{"compound": "I4/mmm K2HgO2(001) on a Pnnm FeAs2(010) substrate", "method": "ML-r2SCAN+rVV10 with HSE06 band edges", "conduction offset (film less substrate) [eV]": 2.34}
{"compound": "Pnnm PtO2(010) on an I-42d CuInS2(110) substrate", "method": "ML-r2SCAN+rVV10 with HSE06 band edges", "conduction offset (film less substrate) [eV]": 0.54}
{"compound": "R-3m RbHoO2(0001) on P21/m V2S5(001)", "method": "ML-r2SCAN+rVV10 with HSE06 band edges", "remark": "4f levels left out", "conduction offset (film less substrate) [eV]": 3.93}
{"compound": "F-43m GaSb(110) on a P63mc GaN(10-10) substrate", "method": "ML-r2SCAN+rVV10 with HSE06 band edges", "conduction offset (film less substrate) [eV]": -0.60}
{"compound": "Fd-3m MgAl2O4(100) on a R-3m AgScO2(01-12) substrate", "method": "ML-r2SCAN+rVV10 with HSE06 band edges", "conduction offset (film less substrate) [eV]": 1.94}
{"compound": "R-3m KLaO2(0001) on a R-3m B(10-11) substrate", "method": "ML-r2SCAN+rVV10 with HSE06 band edges", "conduction offset (film less substrate) [eV]": 3.16}
{"compound": "F-43m BP(110) on Cc BiScO3(010)", "method": "ML-r2SCAN+rVV10 with HSE06 band edges", "conduction offset (film less substrate) [eV]": 0.53}
{"compound": "Pm-3m BaSnO3(100) on a Fdd2 Au2O3(110) substrate", "method": "ML-r2SCAN+rVV10 with HSE06 band edges", "conduction offset (film less substrate) [eV]": -0.38}